These calculated values have been blurred a little, so none is exact

crystal	system	functional	remark	association energy (positive means attraction) for Fermi level at the valence band maximum [eV]
alpha-GaN	(C(N)–v(N)) defect complex	approximate HSE06	the host may rearrange around C_N(+3)	0.5